Estimated by a model fitted to DFT

crystal & symmetry & case & functional & result \\
\hline
bixbyite Sc2O3 & - & C_i carrying total charge +2 & estimated r2SCAN & migration barrier 1.87 eV \\
rhombohedral LiTaO3 & - & interstitially diffusing Pt in charge state 0 & estimated r2SCAN & rate-limiting migration barrier 1.3 eV \\
SiC & P63mc & interstitial N atom carrying total charge +1, 4H & ML-HSE06 & migration barrier 2.62 eV \\
HfO2 & - & N atom at an interstitial site [-3], polar orthorhombic & estimated HSE06 & long-range migration barrier 1.32 eV \\
TiO2 & - & Mo on interstitial sites [+3], rutile & estimated r2SCAN & diffusion barrier 1.77 eV \\
In2O3 & - & H(i), q = +1, bixbyite & ML-r2SCAN & activation energy for migration 0.87 eV \\
Al2O3 & R-3c & vacancy-mediated Si diffusion, corundum, on O's site, paired with a vacancy of O, charge -2 & estimated r2SCAN & migration barrier 4.89 eV \\
TaN & P-6m2 & vacancy-mediated Mn diffusion, WC-type, on N's site, paired with a vacancy of N & ML-predicted r2SCAN & migration barrier 4.63 eV \\
ZnO & P63mc & Cu migration by the interstitial mechanism, wurtzite, charge +2 & ML-r2SCAN & migration barrier 0.54 eV \\
GaSb & F-43m & interstitially diffusing S, q = +2, zinc-blende & surrogate r2SCAN & kinetic barrier to long-range diffusion 0.97 eV \\
Y2O3 & Ia-3 & Ge interstitial in charge state +2, bixbyite & ML-predicted r2SCAN & long-range migration barrier 1.5 eV \\
C54 TiSi2 & - & Mo_Si bound to a nearest-neighbour Si vacancy & ML-predicted r2SCAN & hopping barrier for long-range diffusion 1.92 eV \\
zinc-blende GaP & - & interstitial Sb with charge -1 & ML-r2SCAN & diffusion barrier 1.01 eV \\
zinc-blende AlAs & - & C on Al moving with a neighbouring V_Al with charge -2 & estimated r2SCAN & migration barrier 2.84 eV \\
ZrO2 & P21/c & 0 state of mobile interstitial Ti, monoclinic & estimated HSE06 & kinetic barrier to long-range diffusion 2.58 eV \\
β-Ga2O3 & - & P interstitial with charge +1 & ML-predicted r2SCAN & migration barrier 0.9 eV \\
CaF2 & Fm-3m & Sb interstitial in the +3 charge state, fluorite-type & ML-r2SCAN & rate-limiting migration barrier 1.94 eV \\
MgO & Fm-3m & +1 state of the I interstitial, rock-salt & ML-r2SCAN & kinetic barrier to long-range diffusion 1.62 eV \\
Si2N2O & Cmc21 & Mo atom at an interstitial site in charge state +3, orthorhombic & estimated r2SCAN & migration enthalpy 0.92 eV \\
YF3 & Pnma & interstitial Sn diffusion, orthorhombic, charge +4 & ML-predicted r2SCAN & migration barrier 2.07 eV \\